| crystal | method | remark | ΦBn [eV] |
|---|---|---|---|
| MgLa on CdSe(10-10) | ML-r²SCAN with HSE06 band edges | this method failed a lab check | -0.43 |
| YNi on 4H-SiC(0001) | ML-r²SCAN with HSE06 band edges | this method failed a lab check | 1.12 |
| CoZn13 on c-BN(001) | ML-r²SCAN with HSE06 band edges | this method failed a lab check | 3.22 |
| Pd2B on In2AsP(001) | ML-r²SCAN with HSE06 band edges | this method failed a lab check | 0.02 |
| Sc2Pt on ZnO(0001) | ML-r²SCAN with HSE06 band edges | this method failed a lab check | -0.40 |
| Mg2Cu on 6H-SiC(000-1) | ML-r²SCAN with HSE06 band edges | this method failed a lab check | 1.52 |
| HfIr3 on CdSe(000-1) | ML-r²SCAN with HSE06 band edges | this method failed a lab check | 0.21 |
| MgCu2 on AlN(10-10) | ML-r²SCAN with HSE06 band edges | this method failed a lab check | 3.01 |
| Ta2Si on ZnS(001) | ML-r²SCAN with HSE06 band edges | this method failed a lab check | 1.11 |
| Re2P on AlP(001) | ML-r²SCAN with HSE06 band edges | this method failed a lab check | 0.72 |
| VGe2 on Ge(110) | ML-r²SCAN with HSE06 band edges | this method failed a lab check | 0.63 |
| Ni3B on 6H-SiC(0001) | ML-r²SCAN with HSE06 band edges | this method failed a lab check | 1.16 |